{"compound": "PbNO3H(121)", "space_group": "P2_1/c", "method": "ML-r2SCAN+rVV10", "estimated E_g(surface) [eV]": 3.1}
{"compound": "BaCr2SiP6O21", "space_group": "C2/m", "system": "at 300 K", "method": "ML-r²SCAN", "lattice thermal conductivity including grain-boundary scattering (100 nm grains) [W m-1 K-1]": 2.4}
{"compound": "barium tetraborate", "space_group": "Pmn2_1", "method": "ML-r²SCAN", "stiffness coefficient c66 [GPa]": 125}
{"compound": "ZnAl5Si", "space_group": "R3m", "method": "ML-r²SCAN", "ε″(633 nm)": 34}